These calculated values have been blurred a little, so none is exact

| crystal | symmetry | case | functional | remark | result |
|---|---|---|---|---|---|
| Y2O3 | - | Au_i(+1), bixbyite | approximate r2SCAN | - | migration barrier (in all three dimensions) 0.88 eV |
| CaF2 | Fm-3m | interstitial Co diffusion, fluorite-type, charge +2, unpaired electrons: 3 | approximate HSE06 | By the program's test, r2SCAN's top is a crossing of two electronic states, and not a smooth saddle | migration barrier (in all three dimensions) 2.72 eV |
| CdTe | F-43m | interstitial Ca in the +2 charge state, zinc-blende | approximate r2SCAN | - | migration barrier (in all three dimensions) 1.28 eV |
| polar orthorhombic HfO2 | - | interstitial P with charge -1 | approximate r2SCAN | - | diffusion barrier (along [1 0 0]) 0.38 eV |